Estimated by a model fitted to DFT

crystal & functional & remark & work of separation [J/m²] \\
\hline
Fm-3m Au(111) on P-31m CdAs2O6(10-11) & ML-predicted r2SCAN+rVV10 & this method failed a lab check: work of separation & 0.57 \\
SiC$_2$N$_4$ (100) (Pn$\bar{3}$m) on top of Ca$_3$BiN (100) (Pm$\bar{3}$m) & ML-predicted r2SCAN+rVV10 & - & 1.02 \\
ZnTe (111)A (F$\bar{4}$3m) on top of Al$_5$C$_3$N (0001) (P6$_3$/mmc) & ML-predicted r2SCAN+rVV10 & - & 0.41 \\
Er (0001) (P6$_3$/mmc) on top of SiC (110) (F$\bar{4}$3m) & ML-predicted r2SCAN+rVV10 & this method failed a lab check: work of separation & 3.75 \\
I4/mcm Cr5B3(101) on Cmcm YGe3(010) & ML-predicted r2SCAN+rVV10 & - & 4.04 \\
Fm-3m Co2FeAl(111) on P63/mmc Ti2GaC(0001) & ML-predicted r2SCAN+rVV10 & - & 4.67 \\
SrO (100) (Fm$\bar{3}$m) on top of Na$_3$As (0001) (P6$_3$/mmc) & ML-predicted r2SCAN+rVV10 & - & 0.46 \\
Ga(010) on Li2CO3(001) (zabuyelite structure) & ML-predicted r2SCAN+rVV10 & this method failed a lab check: a work of adhesion's change between two substrates & 0.28 \\
Ca (111) on top of MoSi-terminated A15-type Mo$_3$Si (001) & ML-predicted r2SCAN+rVV10 & this method has passed no lab check, and failed one on pairs that react & 2.37 \\
Pm-3m TiRu(110) on Cmcm CaTi2O4(021) & ML-predicted r2SCAN+rVV10 & - & 3.68 \\
Co$_2$FeAl (110) (Fm$\bar{3}$m) on top of MoSe$_2$ (0001) (P6$_3$/mmc) & ML-predicted r2SCAN+rVV10 & this method failed a lab check: work of separation & 1.11 \\
TiN (100) (Fm$\bar{3}$m) on top of MgGeP$_2$ (001) (I$\bar{4}$2d) & ML-predicted r2SCAN+rVV10 & this method failed a lab check: work of separation & 1.13 \\
HfC (100) (Fm$\bar{3}$m) on top of LaCuO$_2$ (11$\bar{2}$0) (R$\bar{3}$m) & ML-predicted r2SCAN+rVV10 & this method failed a lab check: work of separation & 1.34 \\
Sr$_4$P$_2$O (001) (I4/mmm) on top of Rb$_2$ZnCl$_4$ (001) (Pnma) & ML-predicted r2SCAN+rVV10 & - & 0.41 \\
SrTa$_2$O$_6$ (101) (Pnma) on top of BaNb$_2$O$_6$ (001) (C222$_1$) & ML-predicted r2SCAN+rVV10 & - & 1.54 \\
IrO$_2$ (110) (P4$_2$/mnm) on top of V$_5$Si$_3$ (100) (I4/mcm) & ML-predicted r2SCAN+rVV10 & - & 5.69 \\